Surrogate-model predictions

Q: What does ML-predicted HSE give for Ba migration by the vacancy mechanism in SiC (F-43m) (3C, on C's site, paired with a vacancy of C, charge +2)?
A: The migration barrier is 5.04 eV.

Q: What does surrogate HSE give for the selenium–potassium complex (Se$_\text{O}$–K$_\text{i}$) in m-hafnia?
A: The binding energy E$_{b}$ for Se$_\text{O}^{••}$ + K$_\text{i}^{•}$ → (Se$_\text{O}$-K$_\text{i}$)$^{•••}$ (energy released on pairing) is -0.16 eV.